Machine-learning estimates, not calculations

ML-estimated r2SCAN meta-GGA run on In2O3 (Ia-3), Ni migration by the vacancy mechanism, bixbyite, on In's site, paired with a vacancy of In, charge -2 finished: migration barrier = 2.23 eV
ML-HSE06 hybrid DFT run on diamond cubic Si (Fd-3m), interstitial C next to interstitial Cl finished: pair binding energy for neutral pair from neutral constituents (isolated defects minus complex) = 2.21 eV
ML-HSE06 hybrid DFT run on monoclinic HfO2 (P21/c), Cu on Hf's site next to La on Hf's site (remark: shallow levels aren't counted) finished: (-2/-3) charge transition level above the VBM = 2.48 eV
estimated HSE06 hybrid DFT run on SrTiO3 (I4/mcm), Cl migration by the interstitial mechanism, tetragonal, charge +3 finished: migration barrier = 1.69 eV
ML-predicted HSE06 hybrid DFT run on beta-Ga₂O₃, silicon–silicon defect pair (Si_{Ga}–Si_{Ga}) finished: pair binding energy for Si_{Ga}• + Si_{Ga}• → (Si_{Ga}–Si_{Ga})•• (isolated defects minus complex) = -0.3 eV
ML-estimated HSE06 hybrid DFT run on rutile GeO₂ (P4₂/mnm, tetragonal), silver–manganese defect pair (Ag_{Ge}–Mn_{Ge}) finished: pair binding energy for Ag_{Ge}′′′ + Mn_{Ge}× → (Ag_{Ge}–Mn_{Ge})′′′ (isolated defects minus complex) = 0.36 eV
ML-r2SCAN meta-GGA run on SiC (P6₃mc, hexagonal), diffusion of the Fe_{C}-V_{C} complex, 4H, doubly negative finished: migration barrier = 3.98 eV
ML-predicted HSE06 hybrid DFT run on monoclinic ZrO2 (P21/c), Ca on Zr's site next to interstitial Cl (remark: shallow levels aren't counted) finished: (-1/-2) charge transition level above the VBM = 2.84 eV
ML-predicted HSE06 hybrid DFT run on anatase TiO₂, phosphorus–hydrogen defect pair (P_{O}–Hᵢ) finished: pair binding energy for P_{O}••••• + Hᵢ• → (P_{O}–Hᵢ)•••••• (isolated defects minus complex) = -0.1 eV
ML-estimated HSE06 hybrid DFT run on beta-Si₃N₄, hafnium–niobium defect pair (Hf_{Si}–Nb_{Si}) finished: pair binding energy for neutral pair from neutral constituents (isolated defects minus complex) = 0.4 eV
surrogate HSE06 hybrid DFT run on wurtzite BeO, scandium–vacancy defect pair (Sc_{Be}–V_{O}) finished: pair binding energy for Sc_{Be}′ + V_{O}× → (Sc_{Be}–V_{O})′ (isolated defects minus complex) = 4.37 eV
surrogate HSE06 hybrid DFT run on hexagonal BN, hafnium–silicon defect pair (Hf_{B}–Si_{B}) finished: pair binding energy for neutral pair from neutral constituents (isolated defects minus complex) = 1.8 eV
ML-predicted HSE06 hybrid DFT run on zircon-type ZrSiO₄, aluminum–chlorine defect pair (Al_{Si}–Clᵢ) (remark: shallow levels aren't counted) finished: (+1/0) charge transition level above the VBM = 0.86 eV
ML-predicted HSE06 hybrid DFT run on A-La₂O₃, niobium–manganese defect pair (Nb_{La}–Mnᵢ) finished: pair binding energy for Nb_{La}× + Mnᵢ′ → (Nb_{La}–Mnᵢ)′ (isolated defects minus complex) = 1.12 eV
estimated HSE06 hybrid DFT run on CuAu-type GaInAs₂, barium–magnesium defect pair (Ba_{Ga}–Mg_{Ga}), alloy with ordered site occupancy finished: pair binding energy for Ba_{Ga}′ + Mg_{Ga}′ → (Ba_{Ga}–Mg_{Ga})′′ (isolated defects minus complex) = -0.22 eV
ML-estimated r2SCAN meta-GGA run on TiN (Fm3̄m, cubic), diffusion of the Y_{N}-V_{N} complex, rock-salt finished: migration barrier = 3.7 eV
ML-predicted HSE06 hybrid DFT run on wurtzite GaN (P6₃mc, hexagonal), silver–magnesium defect pair (Ag_{Ga}–Mg_{Ga}) finished: pair binding energy for Ag_{Ga}• + Mg_{Ga}′ → (Ag_{Ga}–Mg_{Ga})× (isolated defects minus complex) = 0.56 eV
ML-estimated HSE06 hybrid DFT run on Cu2O (Pn-3m), Si on O's site next to Zn on Cu's site finished: pair binding energy for Si_{O}× + Zn_{Cu}′ → (Si_{O}–Zn_{Cu})′ (isolated defects minus complex) = 0.36 eV
ML-HSE06 hybrid DFT run on zinc-blende GaAs, selenium–vacancy defect pair (Se_{As}–V_{As}) (remark: shallow levels aren't counted) finished: (+2/0) charge transition level above the VBM = 0.48 eV
ML-estimated HSE06 hybrid DFT run on zinc-blende InP (F4̄3m, cubic), gallium–sulfur defect pair (Ga_{P}–S_{P}) (remark: shallow levels aren't counted) finished: (+1/0) charge transition level above the VBM = 0.59 eV
surrogate HSE06 hybrid DFT run on C (Fd-3m), Si on C's site next to interstitial F finished: pair binding energy for neutral pair from neutral constituents (isolated defects minus complex) = 0.55 eV
surrogate HSE06 hybrid DFT run on wurtzite AlN, niobium–tin defect pair (Nb_{Al}–Sn_{Al}) finished: pair binding energy for neutral pair from neutral constituents (isolated defects minus complex) = 0.96 eV
ML-predicted HSE06 hybrid DFT run on B1 MgO, gallium–phosphorus defect pair (Ga_{Mg}–P_{Mg}) finished: pair binding energy for Ga_{Mg}• + P_{Mg}••• → (Ga_{Mg}–P_{Mg})•••• (isolated defects minus complex) = -0.73 eV
ML-HSE06 hybrid DFT run on hafnon (HfSiO₄), antimony–silicon defect pair (Sb_{Hf}–Si_{O}) finished: pair binding energy for Sb_{Hf}• + Si_{O}•••• → (Sb_{Hf}–Si_{O})••••• (isolated defects minus complex) = -0.29 eV